Machine-learning estimates, not calculations

## β-trisilicon tetranitride (P63/m, hexagonal), V_N-Be_i associate
ML-HSE06 hybrid DFT results
binding energy of the complex (positive if bound) for Fermi energy at the valence band edge: -1.8 eV

## ordered Hf0.5Zr0.5O2 (Pc, monoclinic), Ag_Hf-Cu_Zr associate, compositionally ordered alloy
ML-predicted HSE06 hybrid DFT results
binding energy of the complex (positive if bound) for (Ag_Hf–Cu_Zr) (q = -5) from Ag_Hf (q = -3) + Cu_Zr (q = -2): -0.34 eV

## sphalerite zinc(II) selenide, I_Se-H_i associate
ML-estimated HSE06 hybrid DFT results
binding energy of the complex (positive if bound) for (I_Se–H_i) (q = +2) from I_Se (q = +1) + H_i (q = +1): -0.36 eV

## ferroelectric orthorhombic hafnium dioxide, V_Hf-Cu_i associate
ML-estimated HSE06 hybrid DFT results
binding energy of the complex (positive if bound) for Fermi level at the host's own trapped hole's level: 1.8 eV

## hafnium orthosilicate (I41/amd, tetragonal), C_O-Cu_Hf associate
estimated HSE06 hybrid DFT results
binding energy of the complex (positive if bound) for (C_O–Cu_Hf) (q = 0) from C_O (q = +2) + Cu_Hf (q = -2): 4.36 eV

## wurtzite zinc(II) oxide, N_O-F_i associate
ML-predicted HSE06 hybrid DFT results
binding energy of the complex (positive if bound) for neutral defects: 1.1 eV

## wurtzite gallium(III) nitride (P63mc, hexagonal), Cd_Ga-Y_Ga associate
ML-HSE06 hybrid DFT results
binding energy of the complex (positive if bound) for (Cd_Ga–Y_Ga) (q = +1) from Cd_Ga (q = +1) + Y_Ga (q = 0): 0.05 eV

## α-quartz germanium oxide (P3121, trigonal), Li_Ge-H_i associate
surrogate HSE06 hybrid DFT results
binding energy of the complex (positive if bound) for (Li_Ge–H_i) (q = +1) from Li_Ge (q = 0) + H_i (q = +1): 1.73 eV